crystal & space group & system & method & remark & result \\
\hline
face-centered cubic Pd & - & single germanium impurity atom & ML-r²SCAN & - & heat of solution ΔH_sol from the pure element -1.45 eV \\
PbHf0.5Ge0.5O3/LaScO3 heterostructure (substrate: BiSc0.75In0.25O3(001)) & - & - & an ML model of a dielectric-dependent hybrid with spin–orbit coupling & this method failed a lab check & ΔE_v (PbHf0.5Ge0.5O3 relative to LaScO3) 0.75 eV \\
LiInSeS & P31m & - & ML-HSE & - & electronic part of the relative permittivity (ε_el) 5.27 \\
(001) YGaO3 surface & Pnma & - & ML-r²SCAN+rVV10 & - & surface energy γ 1.78 J/m² \\
1L-WSe2 contacted by Ag(110) & - & - & ML-r²SCAN+rVV10 with HSE06 band edges & this method failed a lab check & n-type SBH 0.49 eV \\
YSe on 4H-SiC(0001) & - & - & ML-r²SCAN with HSE06 band edges & this method failed a lab check & n-type SBH 1.20 eV \\
Ba2Sr4Sn3O12 & I4/mmm & - & ML-r²SCAN & - & B_0 126 GPa \\
Tl2Ca2Te3 & R-3m & Tl–Te antisite pair, charge: 0 & ML-r²SCAN+rVV10 & - & E_f (close antisite pair) 3.46 eV \\